Estimates, from a fitted model

Columns: ML-estimated Debye temperature [K]; ML-estimated formation enthalpy per atom [eV/atom]; ML-estimated Young's modulus [GPa]
Al0.98Sc0.02AgGe = 287 -0.07 91
Ti2.08Ni2Sn0.92 = 376 -0.50 189
CaHf0.24Fe3.76As12 = 400 -0.35 182
YSn2Rh3 = 327 -0.78 172
CuV3Sr = 277 0.12 82
Ti2YSiC = 520 -0.77 210
W0.998Fe0.002O2 (#136) = 478 -2.0 286
Ca2N3 = 462 -0.64 98
Mn0.05V0.95 (Im-3m) = 401 -0.05 113
Ni2ZnZr (#225) = 306 -0.42 118
Cr2Be6Cs4Si3O20 = 410 -2.7 85
Ga8V = 266 -0.13 95
SnTeBiSe = 161 -0.32 45.5
W0.31Mo0.69 = 422 -0.03 354
SrSn2 = 210 -0.53 52
V0.94Nb0.06S = 470 -1.1 186